formula	symmetry	theory	ΔEf [eV atom⁻¹]
C4H10BN3	P21/c	ML-HSEsol	-0.17
CuZnAl3	C2/m	ML-r2SCAN	-0.03
Sr2C13O2	P321	ML-HSEsol	-0.58
Ca9Y5Tl3N7	P4/mmm	ML-r2SCAN	-1.14
CrRuF6	R-3	ML-r2SCAN+U	-2.43
MgNi7	Fm-3m	ML-r2SCAN	-0.01
Li2MgHfO4	C2	ML-r2SCAN	-2.97
La2Ni2Pt5In	P4/mbm	ML-r2SCAN	-0.76
K4Hf3Sn6C5O33	P4mm	ML-r2SCAN	-2.00
Sr3Se2S	Pmmn	ML-r2SCAN+rVV10	-2.40
Sr2CoZrO6	I4/mmm	ML-r2SCAN+U	-2.76
Ta6NbRu2	C2/m	ML-r2SCAN	-0.27
K3Au5In	Imma	ML-r2SCAN	-0.36
Na2In2BTe5	R3m	ML-r2SCAN+rVV10	-0.46
YAl3C3	R3m	ML-r2SCANh	-0.38
Ba5V3O12F	P63/m	ML-r2SCANh	-3.24